Neural-network predictions for materials that may not exist.

We ran ML-r2SCANh on KTiAlC2O8 (P-1) and found that its high-frequency dielectric constant is 2.84.